{"compound": "Ba2ZnSn2O8", "space_group": "P-1", "system": "point defect V_Zn", "method": "ML-r2SCAN with HSE06 band edges", "remark": "further charges may be stable", "transition level above valence band (+1/0) [eV]": 1.09}
{"compound": "MgHgSi2P4", "space_group": "I-4", "system": "Nb on Si's site", "method": "ML-hybrid DFT (HSE06)", "remark": "further charges may be stable", "transition level above valence band (+1/0) [eV]": 0.88}
{"compound": "Ba3In2O6", "space_group": "I4/mmm", "system": "point defect Cl_O", "method": "ML-r2SCAN with HSE06 band edges", "remark": "further charges may be stable", "transition level above valence band (+1/0) [eV]": 2.07}
{"compound": "aluminum nitride (AlN)", "space_group": "P63mc", "system": "point defect Ca_Al", "method": "ML-DD-RSH-CAM", "remark": "further charges may be stable", "transition level above valence band (+1/0) [eV]": 0.87}
{"compound": "Ga2AsP", "space_group": "R3m", "system": "point defect P_i", "method": "ML-r2SCAN+rVV10 with HSE06 band edges", "remark": "further charges may be stable", "transition level above valence band (+1/0) [eV]": 0.59}
{"compound": "Mg3Nb2O8", "space_group": "R-3m", "system": "point defect V_O", "method": "ML-hybrid DFT (HSE06)", "remark": "further charges may be stable", "transition level above valence band (+1/0) [eV]": 3.81}
{"compound": "AlGaP2", "space_group": "P21", "system": "point defect P_Al", "method": "ML-r2SCAN with HSE06 band edges", "remark": "further charges may be stable", "transition level above valence band (+1/0) [eV]": 1.35}
{"compound": "Ba2CaAl2As4", "space_group": "C2/m", "system": "point defect Mg_Al", "method": "ML-hybrid DFT (HSE06)", "remark": "further charges may be stable", "transition level above valence band (+1/0) [eV]": 0.01}
{"compound": "BaSr2O3", "space_group": "Immm", "system": "point defect Fe_Ba", "method": "ML-hybrid DFT (HSE06)", "remark": "further charges may be stable", "transition level above valence band (+1/0) [eV]": 2.01}
{"compound": "In7GaO12", "space_group": "C2/c", "system": "point defect Si_Ga", "method": "ML-DD-RSH-CAM", "remark": "further charges may be stable", "transition level above valence band (+1/0) [eV]": 3.66}
{"compound": "HfS2", "space_group": "P63/mmc", "system": "Ga on Hf's site", "method": "ML-hybrid DFT (HSE06)", "remark": "further charges may be stable", "transition level above valence band (+1/0) [eV]": 0.36}
{"compound": "GeSi4C5", "space_group": "I-4", "system": "point defect B_C", "method": "ML-r2SCAN with HSE06 band edges", "remark": "further charges may be stable", "transition level above valence band (+1/0) [eV]": 0.30}
{"compound": "Sr9Ca3As8", "space_group": "Immm", "system": "point defect As_i", "method": "ML-r2SCAN+rVV10 with HSE06 band edges", "remark": "further charges may be stable", "transition level above valence band (+1/0) [eV]": 0.42}
{"compound": "tuite (tricalcium phosphate)", "system": "point defect O_i", "method": "ML-hybrid DFT (HSE06)", "remark": "further charges may be stable", "transition level above valence band (+1/0) [eV]": 1.23}
{"compound": "barium telluride (BaTe)", "space_group": "Fm-3m", "system": "point defect Lu_Ba", "method": "ML-r2SCAN+rVV10 with HSE06 band edges", "remark": "further charges may be stable", "transition level above valence band (+1/0) [eV]": 2.31}
{"compound": "Ba2Pt4O9F2", "space_group": "C2/m", "system": "point defect O_F", "method": "ML-hybrid DFT (HSE06)", "remark": "further charges may be stable", "transition level above valence band (+1/0) [eV]": 0.01}
{"compound": "Y2Bi4O8Te", "space_group": "P42/mcm", "system": "point defect Nb_Te", "method": "ML-r2SCAN with HSE06 band edges", "remark": "further charges may be stable", "transition level above valence band (+1/0) [eV]": 0.98}
{"compound": "SrLi8Ca7H48Ir8", "space_group": "P1", "system": "point defect Mn_Ca", "method": "ML-hybrid DFT (HSE06)", "remark": "further charges may be stable", "transition level above valence band (+1/0) [eV]": 1.16}
{"compound": "Cu2MnZrS4", "space_group": "I-42m", "system": "point defect Zr_S", "method": "ML-r2SCAN+rVV10 with HSE06 band edges", "remark": "further charges may be stable", "transition level above valence band (+1/0) [eV]": 1.23}
{"compound": "Zn3Te2Se", "space_group": "Cc", "system": "Al on Zn's site", "method": "ML-hybrid DFT (HSE06)", "remark": "further charges may be stable", "transition level above valence band (+1/0) [eV]": 2.22}
{"compound": "Cd4ZnTe5", "space_group": "R3m", "system": "point defect Te_i", "method": "ML-hybrid DFT (HSE06)", "remark": "further charges may be stable", "transition level above valence band (+1/0) [eV]": 0.27}
{"compound": "sodium oxide (Na2O)", "space_group": "Pn-3m", "system": "vanadium dopant on a sodium site", "method": "ML-r2SCAN with HSE06 band edges", "remark": "further charges may be stable", "transition level above valence band (+1/0) [eV]": 3.11}
{"compound": "indium antimonide (InSb)", "space_group": "F-43m", "system": "point defect Se_Sb", "method": "ML-r2SCAN+rVV10 with HSE06 band edges", "remark": "further charges may be stable", "transition level above valence band (+1/0) [eV]": 0.32}
{"compound": "Cu2HgSiTe4", "space_group": "I-42m", "system": "point defect Sm_Hg", "method": "ML-r2SCAN+rVV10 with HSE06 band edges", "remark": "further charges may be stable; 4f levels left out", "transition level above valence band (+1/0) [eV]": 0.81}